Output of a DFT surrogate (not simulated directly):

Pa5Se4S (space group R-3m, no. 166), V(S)×, sulfur chemical potential at its upper limit by ML-DFT-r2SCAN => formation energy 4.47 eV
YScTe3 (space group P2/m) by ML-r2SCAN and r2SCAN+rVV10 => high-frequency dielectric constant 9.6
F-43m TiCoSb(100) on Fm-3m MgO(100) by ML-r2SCAN+rVV10 with HSE06 band edges => valence band offset Ev(film) − Ev(substrate) 2.58 eV
CdCa3Cs8Ge4Br24 (space group P21, no. 4) by ML-r2SCAN+rVV10 => bulk elastic modulus 19.3 GPa
C3H4N8O4 (space group P-1, no. 2) by ML-DD-r2SCANH with spin-orbit coupling => estimated VBM–CBM gap 5.35 eV
RhPd5Te12 (space group C2/m, no. 12) by ML-PBEsol + SOC => bulk resistivity at room temperature 47 μΩ cm
PbZr0.75Sn0.25O3/KNbO3 interface, pseudomorphic on PbZrO3(001) by an ML model of a dielectric-dependent hybrid + SOC (remark: this method failed a lab check) => conduction band offset Ec(second layer) − Ec(first layer) -1.31 eV
Ti2MgO4 (space group Imm2, no. 44) by ML-r2SCAN+U (remark: without LO-TO splitting) => highest optical phonon frequency at Γ 652 cm^-1
phosphorus (space group Cmce, no. 64), dilute Ge dopant by ML-r2SCAN+rVV10 => solution energy E_sol (elemental solute reference) 0.67 eV
VAgO4 (space group P-1, no. 2) by ML-r2SCAN+U => bulk elastic modulus 58 GPa
Al0.13As0.07S0.8 glass by ML-r2SCAN+rVV10 (remark: a learned potential made the glass) => formation energy -0.27 eV atom⁻¹
WGe2 on Ge(110) by ML-r2SCAN with HSE06 band edges (remark: this method failed a lab check) => electron injection barrier 0.61 eV
CaHo4O6 (space group Cmcm) by ML-r2SCAN+rVV10 => bulk elastic modulus 148 GPa
AlP/GaAsSb (18.75% Sb) interface, pseudomorphic on GaAs(110) by ML-HSE06 + SOC (remark: this method failed a lab check) => valence band offset Ev(first layer) − Ev(second layer) -1.28 eV
Ru5V2As (space group Pbam, no. 55), (010) surface plane by ML-DFT-r2SCAN => work function Φ 4.54 eV
MgBe2P2 (space group P-3m1), (0001) surface, from the bulk band edges by ML-r2SCAN+rVV10 => ionization potential (IP) 4.70 eV